Machine-learning estimates for known or invented materials (not first-principles results)

Ba2C2At (C2/c)
functional: ML-r2SCAN+rVV10
shear elastic modulus: 13.8 GPa

junction between In$_{x}$Al$_{1-x}$P (x = 0.5) and AlAs$_{1-x}$Sb$_{x}$ (x = 0.25) on a (001) GaAs substrate
functional: ML-HSE06 + spin-orbit coupling
remark: this method failed a lab check
ΔE$_{c}$ (second layer relative to the first layer): -0.05 eV

trigonal Li$_{8}$Zr$_{4}$AsN$_{7}$ (P3m1)
functional: ML-r2SCAN meta-GGA
effective mass of electrons: 0.77 m_e

SbSiTe3 (R-3), substitutional As impurity at the Te site (AsTe)
functional: ML-r2SCAN+rVV10 with HSE06 band edges
remark: further charges may be stable
acceptor ionization energy (−/0): 0.00 eV

monoclinic SrGa$_{2}$O$_{4}$ (strontium gallate) (P2$_{1}$), (10$\bar{1}$)-oriented surface
functional: an ML model of the study of adsorption in HSE06+D4 (starting from r2SCAN's structures)
adsorption energy of hydrogen from HSE06 with the D4 dispersion correction: 0.11 eV

amorphous Te54Ni40Ta6 oxide
functional: ML-r2SCAN+rVV10
remark: a learned potential made the glass
Young's modulus of elasticity: 57 GPa

monoclinic Ti$_{9}$Ni$_{7}$Ge$_{8}$ (Pm), neutral vacant Ti site (Vac$_{\mathrm{Ti}}$), Ti-rich
functional: ML-r2SCAN meta-GGA
defect formation energy: 1.76 eV

Os(0001) on HfSiO4(100) (zircon structure)
functional: ML-r2SCAN+rVV10 with HSE06 band edges
n-SBH: 3.02 eV

In5Bi3O (I4/mcm)
functional: ML-r2SCAN+rVV10
bulk elastic modulus: 45.4 GPa

triclinic C$_{36}$H$_{34}$CoCl$_{2}$O$_{6}$ (P$\bar{1}$)
functional: ML-r2SCAN+rVV10
shear elastic modulus: 6.1 GPa

(2$\bar{1}$$\bar{1}$2)-oriented trigonal GaNbF$_{6}$ surface (P312), from the bulk band edges
functional: ML-r2SCAN meta-GGA
E$_{vac}$ − E$_{VBM}$: 7.72 eV

orthorhombic AlO (aluminum monoxide) (Cmc2$_{1}$)
functional: ML-r2SCAN+rVV10
isotopically pure average lattice thermal conductivity at 300 K (r2SCAN, BTE): 41 W/m-K

Ag(110)/1L WSSe (S side down)
functional: ML-r2SCAN+rVV10
unrelaxed W$_{sep}$: 0.73 J/m2

HfTiO4 (I41/a), Cl on O's site
functional: ML-HSE06 hybrid DFT
remark: further charges may be stable
(0/+) defect level above the top of the valence band: 3.80 eV

monoclinic Hf$_{8}$Al$_{8}$Mo$_{2}$Rh$_{5}$ (Pm)
functional: ML-r2SCAN meta-GGA
bulk elastic modulus: 157 GPa

monoclinic La$_{4}$Y$_{12}$Sc$_{2}$AlTe$_{17}$ (C2/m)
functional: ML-r2SCAN+rVV10
estimated band gap: 0.00 eV

(10$\bar{1}$)-oriented monoclinic Na$_{3}$SbO surface (P2$_{1}$)
functional: ML-r2SCAN+rVV10
E$_{vac}$ − E$_{VBM}$: 2.60 eV

crystalline Zr$_{3}$MoN$_{4}$ electrode on SiO$_{2}$
functional: ML-r2SCAN meta-GGA
remark: a learned potential made the glass; this method failed a lab check
effective work function: 3.20 eV

CoPSe (Pbca), neutral Co vacancy, Co-rich
functional: ML-r2SCAN+rVV10
defect formation energy: 3.36 eV

monoclinic Pd$_{5}$C$_{3}$Bi (C2/c)
functional: ML-r2SCAN meta-GGA
formation enthalpy: 0.01 eV/atom

monoclinic Ce$_{5}$Np$_{2}$CuGeS$_{13}$ (C2/m)
functional: ML-r2SCAN meta-GGA
effective mass of electrons: 13.3 m_e

In0.4375Ga0.5625Sb/In0.875Al0.125As on In0.5625Al0.4375Sb(001)
functional: ML-HSE06 + spin-orbit coupling
remark: this method failed a lab check
ΔE$_{c}$ (second layer relative to the first layer): -0.53 eV

tetragonal V$_{2}$Co$_{2}$Cu (P4/mbm)
functional: ML-r2SCAN meta-GGA
estimated band gap: 0.00 eV

orthorhombic Ta$_{4}$Al$_{2}$C (Pmm2)
functional: ML-r2SCAN meta-GGA
formation enthalpy: -0.41 eV/atom